Estimates, from a fitted model

Columns: ML-estimated static dielectric constant; ML-estimated band gap [electron-volts]; ML-estimated temperature of fusion [K]; ML-estimated indentation hardness [GPa]; ML-estimated thermal conductivity κ [W m⁻¹ K⁻¹]
BCoO3 8 2.34 1563 16.0 22.8
CsTaO3 130 3.86 1673 4.96 3.24
Na2Se3 11 1.56 646 0.97 1.03
Cl4NO3Rb3Zn 5.1 4.09 642 0.61 0.73
Cl6Mo 6.2 2.11 394 1.03 1.47
Na4O4Zr 9 4.29 1414 3.31 2.94
orthorhombic perovskite CoGdO3 18 1.32 2051 11.4 5.5
Ge0.1C0.9 7.0 4.05 1984 65 289
NaPd0.03Mn0.97F3 (Pm-3m, cubic) 9 5.73 1087 1.69 2.27
La3Ta3Ti3Pt2O20 48 2.33 1903 7.5 1.73
GaO3Yb 18 3.95 2213 12.5 6.0
S3Tl2 (R-3m, rhombohedral) 26 1.63 681 0.63 0.75
As4LaO10V 13 2.39 1087 3.35 1.76
OPYbZn 19 1.71 1786 7.0 3.98
Ce2Ti4O11 34 2.23 2025 8.3 2.36
ErN3O10Sr4 10 3.16 1230 2.49 1.25